At the ML-r²SCAN+rVV10 level, Ge9H10NO9Tb (P-1) (remark: 4f levels left out) shows a predicted band gap volume deformation potential of 2.22 eV.